Neural-network predictions for real and hypothetical materials (not simulated directly):

Compound; Space group; Theory; Predicted VBM–CBM gap [eV]
FeGe₃P₅; P1, #1; ML-r²SCAN+rVV10; 0.16